Estimated by a model fitted to DFT

ferroelectric orthorhombic hafnia, Lu–Y defect pair (Lu_Hf–Y_Hf) / ML-predicted hybrid DFT (HSE06) (remark: shallow levels aren't counted) / (+1/+2) level relative to the valence band maximum: 0.39 eV
diamond cubic Si in Fd-3m, interstitial F next to interstitial N / ML-estimated hybrid DFT (HSE06) / binding energy of the complex for n-type limit, E_F = E_c (positive = bound): 1.47 eV
HZO in Pc, No. 7, Ca–O defect pair (Ca_Hf–O_Zr), an ordered alloy / surrogate hybrid DFT (HSE06) / binding energy of the complex for Ca_Hf′′ + O_Zr^•• -> (Ca_Hf–O_Zr)^× (positive = bound): 1.59 eV
2H-MoS2 in P63/mmc, Cl on S's site next to Sn on Mo's site / surrogate hybrid DFT (HSE06) / binding energy of the complex for Cl_S^• + Sn_Mo′ -> (Cl_S–Sn_Mo)^× (positive = bound): 0.85 eV
diamond-cubic Ge in Fd-3m, Se on Ge's site next to interstitial Co / ML-hybrid DFT (HSE06) / binding energy of the complex for neutral defects (positive = bound): 0 eV
h-BN in P63/mmc, Be on B's site next to P on B's site / ML-estimated hybrid DFT (HSE06) (remark: shallow levels aren't counted) / (-1/+1) level relative to the valence band maximum: 3.87 eV
α-aluminum oxide, Hf–K defect pair (Hf_Al–K_i) / surrogate hybrid DFT (HSE06) / binding energy of the complex for Hf_Al′ + K_i^• -> (Hf_Al–K_i)^× (positive = bound): 1.46 eV
α-gallium(III) nitride, Ta–Zn defect pair (Ta_Ga–Zn_Ga) / estimated hybrid DFT (HSE06) / binding energy of the complex for neutral defects (positive = bound): 3.29 eV